Surrogate-model predictions

InP (F-43m), Ni migration by the interstitial mechanism, zinc-blende, charge +2 by estimated r2SCAN => migration energy 0.92 eV